Approximate values from a learned model for real and hypothetical materials (not simulated directly):

When Sn3Fe3MgCa (space group P2_1) is calculated with ML-r²SCAN, the shear modulus is 34 GPa.
When LuAgTe2 (space group P3m1) is calculated with ML-r²SCANh (remark: without LO-TO splitting), the top optical phonon is 157 cm⁻¹.
We ran ML-r²SCAN on ZnFe2O4 (space group Fd-3m) (remark: without LO-TO splitting) and found that its top optical phonon is 661 cm⁻¹.
We ran ML-HSE06 on Bi4Ga3Ho3 (space group I-43d) (remark: 4f levels left out) and found that its predicted band gap is 0.2 eV.